# Values estimated by a neural network for possibly hypothetical materials

We ran an ML model of a dielectric-dependent hybrid + spin-orbit coupling on YScO3/PbHfO3 on Sr0.5Pb0.5TiO3(001) (remark: this method failed a lab check) and found that its valence band lineup (YScO3 measured from PbHfO3) is -0.75 eV. When PbHfO3/Ba0.5Sr0.5HfO3 on KNbO3(001) is calculated with an ML model of a dielectric-dependent hybrid + spin-orbit coupling (remark: this method failed a lab check), the valence band lineup (PbHfO3 measured from Ba0.5Sr0.5HfO3) is 1.12 eV. We ran an ML model of a dielectric-dependent hybrid + spin-orbit coupling on the KTaO3/Sr0.5Pb0.5SnO3 heterojunction grown on Ba0.5Ca0.5HfO3(001) (remark: this method failed a lab check) and found that its valence band lineup (KTaO3 measured from Sr0.5Pb0.5SnO3) is -0.30 eV. We ran an ML model of a dielectric-dependent hybrid + spin-orbit coupling on the AgNbO3/PbTiO3 heterojunction grown on SrSnO3(001) (remark: this method failed a lab check) and found that its valence band lineup (AgNbO3 measured from PbTiO3) is -0.26 eV. We ran an ML model of a dielectric-dependent hybrid + spin-orbit coupling on the β-Al0.5Ga1.5O3/β-AlIn0.5Ga0.5O3 heterojunction grown on β-Al0.25Ga1.75O3(−201) (remark: this method failed a lab check) and found that its valence band lineup (β-Al0.5Ga1.5O3 measured from β-AlIn0.5Ga0.5O3) is -0.28 eV. When the AgTaO3/K0.5Na0.5SbO3 heterojunction grown on Ba0.5Pb0.5TiO3(001) is calculated with an ML model of a dielectric-dependent hybrid + spin-orbit coupling (remark: this method failed a lab check), the valence band lineup (AgTaO3 measured from K0.5Na0.5SbO3) is 0.97 eV. We ran an ML model of a dielectric-dependent hybrid + spin-orbit coupling on the PbZr0.5Ti0.5O3/LaScO3 heterojunction grown on SrTiO3(001) (remark: this method failed a lab check) and found that its valence band lineup (PbZr0.5Ti0.5O3 measured from LaScO3) is 0.96 eV. When the Na0.5Ag0.5NbO3/Ba0.5Sr0.5Zr0.75Sn0.25O3 heterojunction grown on BaZrO3(001) is calculated with an ML model of a dielectric-dependent hybrid + spin-orbit coupling (remark: this method failed a lab check), the valence band lineup (Na0.5Ag0.5NbO3 measured from Ba0.5Sr0.5Zr0.75Sn0.25O3) is 1.07 eV.